formula & space group & system & theory & ionisation energy [eV] \\
\hline
Al1 Li1 S4 Si1 (110) surface & #82 & - & ML-r²SCAN & 6.7 \\
Hg1 Pb1 Po2 (001) surface & #62 & - & ML-r2SCAN+rVV10 & 4.7 \\
Ba1 Pb5 Se10 Sn4 (10$\bar{1}$1) surface & #166 & - & ML-r2SCAN+rVV10 & 4.5 \\
SrTiO3 & C2221 & (110) surface & ML-r²SCAN & 5.5 \\
Ag1 Cd1 Ga1 S3 (001) surface & #21 & - & ML-r2SCAN+rVV10 & 5.8 \\
Ag2 O3 Pd1 (10$\bar{1}$1) surface & #155 & - & ML-r²SCAN & 5.3 \\
B1 In1 O3 (11$\bar{2}$0) surface & #176 & - & ML-r2SCAN+U & 7.1 \\
Be1 Hf1 N2 (11$\bar{2}$0) surface & #160 & - & ML-r²SCAN & 4.5 \\
Cr1 Na1 O6 Rb1 Tc1 (110) surface & #216 & - & ML-r²SCAN & 5.0 \\
VNb2N5 & Cmc21 & (010) surface & ML-r²SCAN & 6.0 \\
In1 S1 Sb1 (100) surface & #12 & - & ML-r2SCAN+rVV10 & 5.3 \\
Ba2 Cs4 Sb4 Sn1 (010) surface & #9 & - & ML-r2SCAN+rVV10 & 2.3 \\